Estimates, from a fitted model

For each compound: ML-estimated Debye temperature [kelvin]; ML-estimated Young's modulus [GPa]; ML-estimated thermal conductivity κ [W/(m K)]; ML-estimated formation energy [eV/atom]
Sr4Si3RuAu2 | 240 80 5.3 -0.60
Ga6Mn6Y | 400 166 8.9 -0.30
YbTiIr | 210 96 7.0 -0.69
Pd2AlTi | 260 103 8.8 -0.70
ZrRuSr2O6 | 470 184 3.59 -2.83
Mo3AlCN | 490 328 15.1 -0.37
IrNa | 240 102 36.2 0.09
Sn2AlSr3P | 240 63 2.94 -0.77